Estimates, from a fitted model

For each compound: ML-estimated band-gap energy [eV]; ML-estimated Debye temperature [K]; ML-estimated highest Raman-active frequency [cm⁻¹]; ML-estimated melting point [K]; ML-estimated Young's modulus [GPa]
Cs3AgSn3Se8: 1.77 140 250 908 23.5
LiSi0.8Ge0.2NO4: 4.32 460 1400 760 64
Lu3TaSe7: 0.83 210 250 1798 78
Ni0.9Fe0.1WO4: 2.68 420 900 1657 174
La5Cu1.5825Ba4.7475S7O4: 2.09 280 490 1806 91
Rb2CeBr4.8H1.2: 3.34 150 560 819 21.7
EuBiW2S0.1O8.9: 3.59 310 960 1440 118
Ga2Se0.9Te2.1: 1.25 210 260 1111 48.9
Cs2IrO3 [C2/m]: 0.68 180 690 1139 42.6
VSm0.75Ce0.25N3: 1.18 460 950 1708 202
K0.05Ag1.94Te: 0.31 150 160 1110 36.6
Al2BaS4: 5.01 290 520 1621 53
MgTe0.55O0.35S0.098H0.002: 2.69 270 590 1481 53
Cl3NZn3: 3.69 260 620 935 53
Cd0.8Hg0.2F2: 5.63 270 360 1127 73
Ga0.58In0.42As0.173Sb0.827: 0.41 240 240 892 70
YP4HO12: 7.98 430 1700 1014 65
Dy0.4Lu0.6In3S6: 1.57 270 350 1341 71
Bi8O5S7: 1.02 200 460 1061 76
BaCr2Se4: 1.08 230 280 1486 66
Rb3DyGe2O7: 4.80 310 840 1522 76
K2O4Pt3: 1.55 210 630 1309 55
CsLa3O5: 4.96 290 560 2126 93
As2B3KS10 [I4_1/a]: 2.78 230 820 686 25.2